Within ML-r2SCAN+rVV10, a (010)-oriented OsRh3In8Sn4As16 surface in No. 62 is found to have a surface energy of 0.89 J/m². Within ML-r2SCAN meta-GGA, the hafnium platinum silicide Hf4PtSi5 in No. 59 is found to have an estimated band gap of 0.00 eV. BaMg4Te2As2 in No. 24 was studied in ML-r2SCAN+rVV10, where its estimated band gap equals 1.65 eV. Within ML-r2SCAN meta-GGA, the Ca-La-Pt compound Ca4LaPt5 in No. 123 is found to have a formation energy of -0.99 eV per atom.